ML estimates for real and hypothetical materials

CdBeTe<sub>2</sub> (Pca2<sub>1</sub>) by ML-r²SCAN -> ion-clamped dielectric constant (r²SCAN) 7.3
Ge<sub>6</sub>H<sub>12</sub>Se<sub>2</sub>O<sub>12</sub>S<sub>2</sub> (P-1) by ML-r2SCAN and r2SCAN+rVV10 -> electronic contribution to the dielectric constant 3.4
TeS<sub>2</sub> (C2/m) by ML-HSE06 -> electronic contribution to the dielectric constant 7.9
InCrTeO<sub>6</sub> (P-31c) by ML-HSE06, on the structure from r2SCAN -> electronic contribution to the dielectric constant 4.1
NaMgZnAlSe4 (I-4) by ML-r²SCAN -> ion-clamped dielectric constant (r²SCAN) 4.8
Ra3ZnSb2O9 (P63/mmc) by ML-r²SCAN -> electronic contribution to the dielectric constant 4.0
FrNiVF<sub>6</sub> (Imma) by ML-r2SCAN+U and HSE06 -> electronic contribution to the dielectric constant 2.4
NaAlSi<sub>2</sub>As<sub>4</sub> (I-4) by ML-r2SCANh -> electronic contribution to the dielectric constant 9
CaZr(LaO3)2 (R-3) by ML-HSE06 -> electronic contribution to the dielectric constant 4.0
Si<sub>17</sub>C<sub>18</sub> (Cm) by ML-r²SCAN -> ion-clamped dielectric constant (r²SCAN) 6.6
Li3NbO4 (P2/c) by ML-r²SCAN -> ion-clamped dielectric constant (r²SCAN) 3.8
CsCr3Si3O11 (C2/m) by ML-r²SCAN -> ion-clamped dielectric constant (r²SCAN) 3.4